Machine-learning estimates, not calculations

wurtzite AlN (P63mc), Te on N's site next to Te on N's site by ML-predicted HSE06 → complex binding energy (positive = bound) for Te_N^{×} + Te_N^{×} → (Te_N–Te_N)^{×} 0.83 eV
m-zirconia, Be–K defect pair (BeZr–KZr) by estimated HSE06 → complex binding energy (positive = bound) for Fermi energy at mid-gap -0.01 eV